Machine-learning estimates, not calculations

Calculations on a film of Hf3Si2(100) on HoRh(100) with surrogate r2SCAN+rVV10 yield an ideal work of separation (W_sep) of 4.6 J m-2.

Calculations on a film of Ru(10-10) on ZnSe(100) with surrogate r2SCAN+rVV10 (remark: this method failed a lab check: work of separation) yield an ideal work of separation (W_sep) of 2.24 J m-2.

With surrogate r2SCAN+rVV10, we obtain for P4/mmm MnPt(110) on Pmmn Ag3Sn(001) an ideal work of separation (W_sep) of 2.42 J m-2.

With surrogate r2SCAN+rVV10, we obtain for a film of Mg(10-10) on BaCu2Se2(101) (remark: this method failed a lab check: work of separation) an ideal work of separation (W_sep) of 1.22 J m-2.